Approximate values from a learned model for real and hypothetical materials:

cubic HfMnRuRh (F$\bar{4}$3m, cubic); ML-r²SCAN; electronic DOS g(E$_{F}$): 0.7 per eV per atom
tetragonal VNi$_{12}$Ga$_{3}$ (P4/mmm, tetragonal); ML-r²SCAN (remark: probably metallic, and in good metals electrons carry most of the heat); glass limit of κ$_{lat}$: 1.4 W/m-K
orthorhombic NaYHfO$_{4}$ (Pnma, orthorhombic); ML-r²SCAN; highest zone-center longitudinal optical phonon frequency: 752 cm-1
monoclinic Ba$_{2}$CoF$_{6}$ (Pc, monoclinic); ML-r²SCAN+U; largest gap in the phonon spectrum: 10 cm-1
hexagonal YRh$_{6}$Sn$_{3}$Sb (P$\bar{6}$m2, hexagonal); ML-r²SCAN; absorption cross section per particle volume (C$_{abs}$/V) for a small sphere immersed in water, 400 to 700 nm: 16 μm²/μm³
rhombohedral Ba$_{16}$Mg$_{3}$Al$_{8}$Ag$_{21}$Sn$_{32}$ (R$\bar{3}$m, rhombohedral); ML-r²SCAN; SOC-corrected formation energy: -0.4 eV per atom
orthorhombic Ti$_{4}$ZnSi$_{2}$B$_{4}$ (Cmmm, orthorhombic); ML-r²SCAN; A$_{U}$: 0.3
tetragonal Au$_{4}$IrSi (P4/mcc, tetragonal); ML-r²SCAN; bandwidth of hyperbolic dispersion: 0.00 eV
tetragonal Mo$_{5}$Ir$_{4}$Zn (P4/mmm, tetragonal); ML-r²SCAN; absorption cross section per particle volume (C$_{abs}$/V) for a small sphere immersed in water, 700 to 1350 nm: 3.4 μm²/μm³
tetragonal Mn$_{5}$CoGa$_{2}$ (P$\bar{4}$m2, tetragonal); ML-r²SCAN; DOS(E$_{F}$): 0.51 per eV per atom
orthorhombic La$_{3}$Al$_{4}$CrGa$_{2}$ (Pmc2$_{1}$, orthorhombic); ML-r²SCAN; maximum sphere-projected spin moment: 3.5 Bohr magnetons
BaSnSe2Cl (P4/nmm, tetragonal); ML-r²SCAN; square root of the mean-square Fermi velocity: 6.9 ×10⁵ m/s